(10-11) trigonal Zr5Ti4NO7 surface (P-3m1, no. 164) | ML-r²SCAN | vacuum work function: 3.22 eV
Y7B3 (Cmcm), (010) surface | ML-r²SCAN | vacuum work function: 3.13 eV
(110) orthorhombic CoNiSiP surface (Pmc21, no. 26) | ML-r²SCAN | vacuum work function: 5.00 eV
NaPtHg (F-43m), (100) surface | ML-r²SCAN | vacuum work function: 3.31 eV